Estimates for ideal, clean interfaces

{"formula": "CaZrO3 (001) covered by Pt (111)", "xc": "ML-r2SCAN+rVV10", "remark": "this method failed a lab check: a work of adhesion's change between two substrates", "separation work [J m⁻²]": 1.41}